compound & space group & theory & remark & highest optical phonon frequency at Γ [cm-1] \\
\hline
Tl3TcF7 & P4/mbm & ML-r2SCAN & without LO-TO splitting & 583 \\
Y₄Mg₃S₉ & #14 & ML-HSE06 & without LO-TO splitting & 393 \\
K₂ZnCr₄Se₁₄·2H₂O & #2 & ML-r2SCAN & without LO-TO splitting & 3119 \\
Hf₃GeO₈ & #215 & ML-r2SCAN & without LO-TO splitting & 776 \\
hafnium vanadate (HfV₂O₇) & #14 & ML-r2SCAN & without LO-TO splitting & 1058 \\
KCo(CO₃)₂ & #148 & ML-r2SCAN+U & without LO-TO splitting & 1483 \\
Sr₂₄Ge₇SiO₄₀ & #44 & ML-r2SCANh & without LO-TO splitting & 856 \\
sodium metaborate (NaBO₂) & #122 & ML-HSE06 & without LO-TO splitting & 1063 \\
SnTi₂O₅ & #63 & ML-PBEsol+U & without LO-TO splitting & 796 \\
CaZn2Ag3Cl4F8 & R3m & ML-r2SCAN & without LO-TO splitting & 462 \\
CaZnMn(PO4)2 & P-1 & ML-r2SCAN+U & without LO-TO splitting & 1134 \\
TiCrSi & #129 & ML-r2SCAN & without LO-TO splitting & 411 \\
CdSbP & #5 & ML-r2SCAN+rVV10 & without LO-TO splitting & 399 \\
AlSnAsO4 & Pmc21 & ML-r2SCAN & without LO-TO splitting & 828 \\
Sr₂ZrNb₄O₉ & #123 & ML-r2SCAN & without LO-TO splitting & 743 \\
Hf₆TiP₈Au & #8 & ML-r2SCAN & without LO-TO splitting & 378 \\
chromium(III) metaphosphate (CrP₃O₉) & #188 & ML-r2SCAN+U & without LO-TO splitting & 1350 \\
Y2O2S & I4/mmm & ML-r2SCAN & without LO-TO splitting & 531 \\
Li₃VO(CO₃)(O₂)₂ & #8 & ML-r2SCAN & without LO-TO splitting & 1700 \\
RbLiSn₂Te₃ & #194 & ML-r2SCANh & without LO-TO splitting & 319 \\
Li₂MgTi₃Cu₆O₁₆ & #2 & ML-r2SCAN+U & without LO-TO splitting & 777 \\
Ca₃Th₃Zr₃Mn₃TeSe₁₂ & #74 & ML-r2SCAN & without LO-TO splitting & 252 \\
WNb3 & P-6m2 & ML-r2SCAN & without LO-TO splitting & 218 \\
NdAlGe₂O₇ & #14 & ML-r2SCAN & without LO-TO splitting & 916 \\